Properties predicted by machine learning for known or invented materials:

We ran ML-r2SCAN+rVV10 on Cd2FN in I41/amd and found that its formation energy is -0.70 eV/atom.
We ran ML-DFT-r2SCAN on Ga15Si2B in Pm and found that its formation energy is 0.07 eV/atom.
When the Sc-Mn-Pd-Pt compound ScMnPdPt in Pmmm is calculated with ML-DFT-r2SCAN, the formation energy is -0.88 eV/atom.
We ran ML-r2SCAN+rVV10 on lithium lanthanum yttrium selenide (Li3La2YSe6) in P-1 and found that its formation energy is -1.98 eV/atom.
We ran ML-r2SCAN+U on Ni2HfO5 in P4/nmm and found that its formation energy is -1.85 eV/atom.
We ran ML-DFT-r2SCAN on CN2OScTi3 in P4/mmm and found that its formation energy is -2.04 eV/atom.
When thulium niobium vanadium sulfide (TmNbV2S8) in C2/m is calculated with ML-r2SCAN+rVV10, the formation energy is -1.29 eV/atom.
We ran ML-r2SCAN+rVV10 on ZnAs2 in I41/amd and found that its formation energy is -0.08 eV/atom.